Estimates, from a fitted model

# ML-estimated band-gap energy [eV]; ML-estimated bulk modulus B [gigapascals]
Ga$_{1.44}$Sb$_{0.56}$Se$_{0.03}$ is 0.64 52
NdSi₂.₆Pt₀.₄F₁₅ is 4.9 26.6
BaTbSb$_{2}$Ag is 0.40 46.2
Mg$_{1.92}$O$_{0.78}$N$_{0.285}$Cl$_{0.015}$ (Pn-3m) is 2.7 100
BaGeSeF is 1.5 47.4
Na2Cd3S4 is 2.7 38.2
Ca$_{2.82}$Sr$_{0.18}$B$_{2}$N$_{4}$ is 3.8 91
Cs$_{2}$PbBr$_{1.5}$Cl$_{4.5}$ (Fm-3m) is 2.8 10.7
AlAgMg$_{2}$S$_{4}$ (I-42m) is 3.5 65
K$_{2}$Mo$_{1.98}$O$_{11}$S$_{2}$W$_{0.02}$ is 3.4 26.2
PbKBr$_{3}$ is 2.9 16.6
Zn$_{0.9}$Ga$_{0.05}$P$_{0.1}$S$_{0.95}$ is 3.0 72
Tb2Se3 is 1.8 75
Sb$_{0.37}$Bi$_{0.63}$SI is 1.6 22.9
Sn$_{3}$Sr$_{4}$F$_{14}$ is 5.0 45.6
Na6GdB2SbP4 is 1.6 30.5